# Surrogate-model predictions for real and hypothetical materials (not calculations)

ML-r2SCAN+U and HSE06 run on Al1 Cu3 Mn1 Te4 (No. 113) finished: band center of the strongest IR absorption = 293 cm⁻¹
ML-r2SCAN+rVV10 run on As15 Rb1 (No. 2) finished: mean sound velocity vm = 1.8 km s⁻¹
ML-r2SCAN+rVV10 with HSE06 band edges run on zirconia(111) (Fm-3m)/Cd2GeAs4(100) (Pnma) heterojunction finished: conduction-band offset (ZrO2 minus Cd2GeAs4) = 1.0 eV
ML-DFT (r2SCAN) run on Ga2 Pt2 Sc1 (No. 139) finished: ε″ (interband, 1.5 eV) = 19
ML-DFT (r2SCAN) run on Ba3 Sn4 Zn4 (No. 71) finished: maximum ρλ over the transport axes = 197 ×10⁻¹⁶ Ω m²
ML-r2SCAN+U+rVV10 run on I8 Mn5 Te2 (No. 8) finished: Js = 0.38 T
ML-r2SCAN+rVV10 shifted to the HSE06 gap run on CdIn4P4Se (R3m) finished: real part of the refractive index at 589 nm with the electric field perpendicular to c = 3.2
ML-r2SCAN+U+rVV10 shifted to the HSE06 gap run on Cl6 Na1 Np1 Tl1 (No. 163) finished: energy at which direct absorption first reaches 10 per micrometre = 4.2 eV
ML-DFT (r2SCAN) run on Ag2 Ga1 Mn1 (No. 99) finished: ε″ (interband, 1.5 eV) = 23
ML-DFT (r2SCAN) run on Ca3 Hg1 Te4 (No. 31) finished: maximum longitudinal piezoelectric coefficient e33* = 0.4 C/m²
ML-r2SCAN+rVV10 run on barium telluride (100) (Fm-3m)/beryllium telluride (110) (F-43m) junction, fit 2 finished: interface dipole = -0.9 eV
ML-r2SCAN+rVV10 run on scandium phosphate (100)–osmium(0001) interface finished: metal–substrate distance = 2.1 Å
ML-r2SCAN+rVV10 run on As2 Cs5 Te1 (No. 62) finished: magnetic moment per atom = 0.01 μB per atom
ML-DFT (r2SCAN) run on C4H8N10O4 (No. 14) finished: elastic constant C13 = 14 GPa
ML-DFT (r2SCAN) run on MnCoSb (P-3m1) finished: λ at the reflectance dip = 498 nm
ML-DFT (r2SCAN) run on C5 Yb4 Zn2 (No. 71) finished: ρ = 9 g/cm3